Estimates from a network trained on simulations for known or invented materials (not simulated directly):

* CaAg2TiSe4 (I-42m): ML-r2SCAN E_bind of the hole polaron 29 meV
* monoclinic AgCd2GaSe2S2 (Cm, monoclinic): ML-r²SCAN+rVV10 and r²SCAN E_bind of the hole polaron 30 meV
* tetragonal Al2In2GaAuSe8 (P-42m, tetragonal): ML-r2SCAN E_bind of the hole polaron 36 meV
* tetragonal Mg2GeSe2O6 (P4122, tetragonal): ML-r2SCAN E_bind of the hole polaron 298 meV